Estimates for ideal, clean interfaces

Compound & Method & Remark & Interfacial work of separation [J/m^2] \\
\hline
film of IrGe₄ (0001) [P3₁21] on Hf₂N₂S (0001) [P3̄m1] & ML-estimated r2SCAN+rVV10 & this method failed a lab check: work of separation & 1.7 \\